Estimated by a model fitted to DFT

ML-predicted HSE06 run on 4H-SiC (P63mc), K interstitial and the Sc-on-Si substitution side by side finished: equilibrium binding energy at the valence band's top = 0.49 eV